Sc₇Fe₄Ge₄BiB₂ (I4mm, No. 107) was studied in ML-r²SCAN, where its colour CIELAB (L*) equals 74.
Within ML-r²SCAN, SeCr₂P (Cmcm, No. 63) is found to have a colour CIELAB (L*) of 68.
Within ML-r²SCAN, ZrPtSi₆ (C2/m, No. 12) is found to have a colour CIELAB (L*) of 78.
HfGeCuIn (Pm, No. 6) was studied in ML-r²SCAN, where its colour CIELAB (L*) equals 79.
Within ML-r²SCAN, LaTiGa₄ (Cmcm, No. 63) is found to have a colour CIELAB (L*) of 80.
Within ML-r²SCAN, LuSbS (Pnma) is found to have a colour CIELAB (L*) of 76.
YSc₁₃Cu₃Ni₁₀ (R3̄m, No. 166) was studied in ML-r²SCAN, where its colour CIELAB (L*) equals 70.
Y₂PtSi₂ (P4/mbm, No. 127) was studied in ML-r²SCAN, where its colour CIELAB (L*) equals 74.
Ca₂YAg₃ (P3̄m1, No. 164) was studied in ML-r²SCAN, where its colour CIELAB (L*) equals 75.
CaCrCu₂ (P4/mmm, No. 123) was studied in ML-r²SCAN, where its colour CIELAB (L*) equals 78.
Ta₃SbW₃N (P1, No. 1) was studied in ML-r²SCAN, where its colour CIELAB (L*) equals 78.
Within ML-r²SCAN, Pd₉Mg₂In (P4/mmm, No. 123) is found to have a colour CIELAB (L*) of 83.
Ca₂MgCo₂Sb₃Ru₂ (Pmma, No. 51) was studied in ML-r²SCAN, where its colour CIELAB (L*) equals 74.
Within ML-r²SCAN, YAuNi4 (P21/m) is found to have a colour CIELAB (L*) of 82.
La15Ge6As5P4Pt10 (I4mm) was studied in ML-r²SCAN, where its colour CIELAB (L*) equals 71.
Al5SbSe2 (I4/mmm) was studied in ML-r2SCAN+rVV10, where its colour CIELAB (L*) equals 77.
Cr₅WCo₄ (P4/mmm, No. 123) was studied in ML-r²SCAN, where its colour CIELAB (L*) equals 81.
Within ML-r²SCAN, DyInSi (P-6m2) is found to have a colour CIELAB (L*) of 80.
SrMg₂PtSn (I4mm, No. 107) was studied in ML-r²SCAN, where its colour CIELAB (L*) equals 82.
Within ML-r2SCAN+U, CaEu₂Ni₂O₆ (P6̄m2, No. 187) is found to have a colour CIELAB (L*) of 41.
Within ML-r²SCAN, LiY₁₁Ta₃GeSe₈ (Cm, No. 8) is found to have a colour CIELAB (L*) of 67.
Within ML-r²SCAN, GeS (Pm3̄m, No. 221) is found to have a colour CIELAB (L*) of 77.
Within ML-r²SCAN, AlRh2 (Fd-3m) is found to have a colour CIELAB (L*) of 85.
ZrIrZn (Cmcm, No. 63) was studied in ML-r²SCAN, where its colour CIELAB (L*) equals 72.